A fitted model's guesses for possibly hypothetical materials

Q: What does ML-HSE06 on a learned potential's paths give for La migration by the vacancy mechanism in LaY6ScTe12 (P21/m) (charge: 3, path: the easiest)?
A: The migration barrier E_m is 1.68 eV.

Task: estimate the ML-HSE06 on a learned potential's paths result for Be vacancy (V_Be) diffusion in ordered BeS0.25Se0.75 (P-43m, #215) (ion charge: 2, path: the easiest).
Answer: migration barrier E_m 1.48 eV

Q: What does ML-r2SCAN on a learned potential's paths give for O vacancy (V_O) diffusion in barium titanium oxide Ba3Ti2O7 (I4/mmm, #139) (ion charge: -2, path: the easiest)?
A: The migration barrier E_m is 0.72 eV.

Q: What does ML-r2SCAN on a learned potential's paths give for C vacancy (V_C) diffusion in titanium tungsten carbide Ti2W2C3 (C2/m, #12) (path: the easiest)?
A: The migration barrier E_m is 3.49 eV.

Task: estimate the ML-r2SCAN on a learned potential's paths result for interstitial Si (Si_i) diffusion in indium silicide In7Si (Fm-3m, #225) (path: the easiest).
Answer: migration barrier E_m 0.30 eV

Task: estimate the ML-r2SCAN on a learned potential's paths result for O vacancy (V_O) diffusion in RhIrAg3Nb3O15 (P1, #1) (path: the easiest).
Answer: migration barrier E_m 0.85 eV

Task: estimate the ML-r2SCAN on a learned potential's paths result for Cd vacancy (V_Cd) diffusion in cadmium indium osmium oxide CdIn2OsO6 (R3, #146) (ion charge: 2, path: the easiest).
Answer: migration barrier E_m 1.50 eV

Q: What does ML-r2SCAN on a learned potential's paths give for Zn vacancy (V_Zn) diffusion in zinc titanium oxide Zn2TiO4 (P4_122, #91) (ion charge: 2, path: the easiest)?
A: The migration barrier E_m is 0.25 eV.

Q: What does ML-HSE06 on a learned potential's paths give for O vacancy (V_O) diffusion in strontium indium oxide Sr3In2O6 (I4/mmm, #139) (ion charge: -2, path: the easiest)?
A: The migration barrier E_m is 0.45 eV.

Task: estimate the ML-r2SCAN on a learned potential's paths result for O vacancy (V_O) diffusion in niobium oxide Nb2O5 (C2/c, #15) (ion charge: -2, path: the easiest).
Answer: migration barrier E_m 1.13 eV

Q: What does ML-HSE06 on a learned potential's paths give for interstitial O (O_i) diffusion in CaSi10Sn3O24 (Cmcm, #63) (ion charge: 2, path: the easiest)?
A: The migration barrier E_m is 1.27 eV.

Task: estimate the ML-r2SCAN on a learned potential's paths result for Ge vacancy (V_Ge) diffusion in lanthanum germanide LaGe3 (P6_3/mmc, #194) (path: the easiest).
Answer: migration barrier E_m 0.28 eV

Q: What does ML-r2SCAN on a learned potential's paths give for interstitial Zn (Zn_i) diffusion in vanadium zinc nickel carbide VZn8Ni3C2 (Imm2, #44) (path: the easiest)?
A: The migration barrier E_m is 0.23 eV.

Q: What does ML-r2SCAN on a learned potential's paths give for Se vacancy (V_Se) diffusion in strontium selenide Sr3Se (P6_322, #182) (path: the easiest)?
A: The migration barrier E_m is 1.72 eV.

Q: What does ML-HSE06 on a learned potential's paths give for H vacancy (V_H) diffusion in C16H15NO2 (P-1, #2) (ion charge: 1, path: the easiest)?
A: The migration barrier E_m is 0.71 eV.

Q: What does ML-r2SCAN on a learned potential's paths give for Gd vacancy (V_Gd) diffusion in gadolinium oxide Gd2O3 (Ia-3, #206) (ion charge: 3, path: the easiest)?
A: The migration barrier E_m is 2.48 eV.